Surrogate-model predictions

estimated r2SCAN+rVV10 gives the face-centered cubic Pt (100)/orthorhombic BaZnF4 (010) interface (remark: this method failed a lab check: work of separation) a work of separation of 0.52 J/m².
estimated r2SCAN+rVV10 predicts that R-3m Y2C(10-14) on Cmce Ga(100) has a work of separation of 2.14 J/m².
estimated r2SCAN+rVV10 predicts that C2/m NbSb2(10-1) on I4/m Nb5Se4(100) has a work of separation of 0.46 J/m².
estimated r2SCAN+rVV10 predicts that the orthorhombic perovskite BaTiO3 (100)/hexagonal CuAlO2 (10-10) interface has a work of separation of 0.92 J/m².